# Surrogate-model predictions (not calculations)

ML-r2SCAN+U predicts that ScCrF5 [P422] (at 300 K) has a lattice thermal conductivity κ_l in the absence of isotopic disorder of 2.72 W/mK. ML-r2SCAN+rVV10 predicts that the (11-1) surface plane of BaCS2 [P2_1/c] has an ionization potential of 5.08 eV.